Predictions of a model fitted to DFT for known or invented materials

Calculations on the (310) surface of Ta4CN4 (I4/m) with ML-r²SCAN yield a vacuum work function of 3.26 eV.
Calculations on the (130) face of IrN₄Zr₆ (Cmcm, orthorhombic) with ML-r²SCAN yield a vacuum work function of 3.25 eV.
With ML-r²SCAN, we obtain for the (112) surface of TiMn2Au5 (I4/mmm) a vacuum work function of 4.47 eV.
Calculations on the (20-1) surface of Ir3Ge4 (C2/m) with ML-r²SCAN yield a vacuum work function of 4.65 eV.